Within ML-r²SCANh, CaSnAsP (space group I2_12_12_1) is found to have an electronic permittivity of 8.4. Within ML-r²SCAN+rVV10 with HSE06 band edges, GeSb2Te4(0001) on a GaF3(0001) substrate is found to have a valence offset (film less substrate) of 6.72 eV. Within ML-r²SCAN, Mn3Ga2 (space group I4/mmm) is found to have an estimated band gap of 0.00 eV. Mg5Pt6Ge (space group Immm) was studied in ML-r²SCAN, where its estimated band gap equals 0.00 eV. Cs3Rb2NaHf3Se9 (space group C2/m) was studied in ML-r²SCAN+rVV10, where its hole mass equals 1.21 m_e. the SnO2(110)–La(111) interface was studied in ML-r²SCAN+rVV10 (remark: this method failed a lab check), where its work of separation equals 3.58 J/m². Within ML-r²SCAN, Zr2MoGa (space group P4/mmm) is found to have a plasma frequency of 4.34 eV. Within ML-r²SCAN+rVV10, amorphous 87.6SnO2-12.4Ga2O3 (mol%) (remark: a learned potential made the glass) is found to have a density of 6.37 g/cm³.